Estimates, from a fitted model

ML-estimated bulk modulus [GPa]:
Gd₂Co: 45
Au₀.₄Pd₀.₆Se₂: 44
Cr₀.₆₈Mo₀.₃₂O₂: 200
Ca₂CuSO₆: 77
Te9H13 (P-1): 9
tetragonal ZrH₁.₈F₀.₂ (I4/mmm, no. 139): 110
Fe₃P₀.₇₄S₀.₂₆: 150
KBaNS: 25
Zr₃Si: 110
Ce₁.₆Mn₆.₄O₁₂: 160
Ta₂NiO: 250
TmO: 150
Fe2B3: 250
Zr₃H₈C₆Br₃O₅: 16
RbSrCa₃F₉: 63
Co₂B₁₀Mo₇: 310
tetragonal Fe₃P₀.₅₉S₀.₄₁ (I4̄, no. 82): 150
cubic Be₂₂Mg (Fd3̄m, no. 227): 110
NiAgAsO4: 100
GeYO₂Br: 45
Co₂ReS₄: 90
Be₃Al₂Ge₆O₁₈: 150
BaCe₀.₄Y₀.₆O₂.₉₂₅: 110
Fe₁.₀₅S₀.₀₅Te₀.₉₅: 35
Br₀.₀₈H₁.₉₂: 2.2
RhOs₄: 370
Cs2Al4Ge3O13: 51
Sr2NiO2Zn2Se2 (I4/mmm): 66
Mo₈N₇: 350
Fe₀.₉₈Co₀.₀₂: 160
CeN₂: 170
Sn8Ni13As3: 130